Surrogate-model predictions

{"compound": "R-3m PtTe(0001) on Ccce AuSn4(001)", "method": "ML-estimated r2SCAN+rVV10", "interfacial work of separation [J m⁻²]": 0.66}
{"compound": "hexagonal NbN(10-11)/cubic GeTe(100) interface", "method": "ML-estimated r2SCAN+rVV10", "remark": "this method failed a lab check: work of separation", "interfacial work of separation [J m⁻²]": 2.46}
{"compound": "P6/mmm LaCu2(10-11) on Im-3m K(110)", "method": "ML-estimated r2SCAN+rVV10", "interfacial work of separation [J m⁻²]": 0.69}
{"compound": "cubic ScPd3(100)/hexagonal Ru7B3(10-10) interface", "method": "ML-estimated r2SCAN+rVV10", "interfacial work of separation [J m⁻²]": 3.92}
{"compound": "hexagonal Nb2AlC(0001)/cubic KCl(100) interface", "method": "ML-estimated r2SCAN+rVV10", "remark": "this method failed a lab check: work of separation", "interfacial work of separation [J m⁻²]": 0.55}
{"compound": "CsCl-type ThTe(110)/orthorhombic Bi2TeO6(010) interface", "method": "ML-estimated r2SCAN+rVV10", "remark": "this method failed a lab check: work of separation", "interfacial work of separation [J m⁻²]": 4.58}
{"compound": "Ni(111) on ScPO4(100) (zircon structure)", "method": "ML-estimated r2SCAN+rVV10", "remark": "this method failed a lab check: a work of adhesion's change between two substrates", "interfacial work of separation [J m⁻²]": 0.85}
{"compound": "bcc Na(111)/tetragonal NbAs(001) interface", "method": "ML-estimated r2SCAN+rVV10", "interfacial work of separation [J m⁻²]": 1.4}
{"compound": "I4/mcm Mo2B(001) on Pm-3m HoHg(100)", "method": "ML-estimated r2SCAN+rVV10", "interfacial work of separation [J m⁻²]": 3.58}
{"compound": "R-3m NaInS2(10-11) on C2/m In2Ge2O7(010)", "method": "ML-estimated r2SCAN+rVV10", "interfacial work of separation [J m⁻²]": 0.79}
{"compound": "orthorhombic Ni2Ge(100)/tetragonal Nb5Si3(110) interface", "method": "ML-estimated r2SCAN+rVV10", "interfacial work of separation [J m⁻²]": 4.04}
{"compound": "NaTl-type LiGa(110)/rhombohedral KHoS2(10-14) interface", "method": "ML-estimated r2SCAN+rVV10", "remark": "this method failed a lab check: work of separation", "interfacial work of separation [J m⁻²]": 0.79}